orthorhombic AgBSnS4 in Imma | ML-r²SCAN+rVV10 | cohesive energy with spin-orbit coupling 3.9 eV/atom
orthorhombic Sr3Pt2Au in Cmmm | ML-DFT (r2SCAN) | lowest plasma frequency 4.3 eV